Output of a DFT surrogate for possibly hypothetical materials (not calculations)

AlMg/amorphous HfO₂ interface / ML-r²SCAN (remark: a learned potential made the glass) / unrelaxed work of separation: 2.0 J/m²
CaZnSi2O6 (C2/c), (100) surface, from the bulk band edges / ML-r²SCAN / ionization energy: 6.4 eV
Na₃MnF₇ (Cm) / ML-r2SCAN+U and HSE06 / static dielectric constant: 5.7
ZnS (F-43m), (331) slab / ML-r²SCAN / ionization energy: 6.2 eV
NaH₂AsO₂ (C2/c) / ML-r²SCAN / static dielectric constant: 4.7
PtTe₂/Ge(110) interface / ML-r2SCAN with HSE06 band edges (remark: this method failed a lab check) / electron barrier: 0.6 eV
V₃Pt/GaN(000-1) interface / ML-r²SCAN / interface energy: 1.2 J/m²
Mn₃GaC/Si(100) interface, with segregated La / ML-r²SCAN / interface energy: 1.6 J/m²